compound  symmetry  system  theory  remark  result
P6_3/mmc GaSe(0001) on top of P4/mmm TaRu(101)  -  -  ML-r2SCAN+rVV10  this method failed a lab check  work of separation (WoS) 1.18 J/m²
Y4HgTe3  R-3m  (0001) surface  ML-r2SCAN+rVV10  -  specific surface energy 1.03 J/m²
LaCuZn2  R3m  -  ML-DFT (r2SCAN)  -  predicted band gap 0.00 eV
Al with As in solid solution (650 K)  -  -  ML-DFT (r2SCAN)  -  ΔG_seg at grain boundaries -0.47 eV
non-crystalline FeAlSiP (atomic ratio Fe:Al:Si:P = 41:7:30:22)  -  -  ML-DFT (r2SCAN)  a learned potential made the glass  ΔE_form -0.11 eV atom⁻¹
NpV2SbO10  Pc  -  ML-r2SCAN+rVV10  -  isotropic average of the lattice thermal conductivity tensor at 300 K without isotopic disorder (phonon Boltzmann equation, r2SCAN meta-GGA) 2.72 W/(m·K)
BaCa2Ge3O9  P-1  at 300 K  ML-DFT (r2SCAN)  -  κ_lat without phonon-isotope scattering 2.18 W/(m·K)
Sc8Ni4SnO18  C2/c  -  ML-r2SCAN+U and HSE06  -  low-frequency dielectric constant 13.5
non-crystalline CoBN (atomic ratio Co:B:N = 74:10:16)  -  -  ML-DFT (r2SCAN)  a learned potential made the glass  ΔE_form 0.11 eV atom⁻¹
monolayer α-In2Se3 (tetrahedral In down) on a Sn(101) electrode  -  -  ML-r2SCAN+rVV10 with HSE06 band edges  this method failed a lab check  n-SBH 0.32 eV
Al(001) on VN(110) (rock salt structure)  -  -  ML-r2SCAN+rVV10  this method failed a lab check  interfacial cleavage energy 2.87 J/m²
Sr3SnSe4  Cmmm  neutral selenium-site vacancy, Se-rich  ML-r2SCAN+rVV10  -  formation energy E_f 4.19 eV
Y2Zr3Au2  C2/m  -  ML-DFT (r2SCAN)  -  shear modulus μ 32.6 GPa
W2B on H-terminated diamond(001)  -  -  ML-DFT (r2SCAN)  -  γ_int 3.54 J/m²
SrZnPoO5  C2/c  -  ML-DFT (r2SCAN)  -  effective hole mass 2.97 mₑ
Ca2Zn6Al  P-3m1  (10-11)-oriented surface  ML-DFT (r2SCAN)  -  workfunction 3.15 eV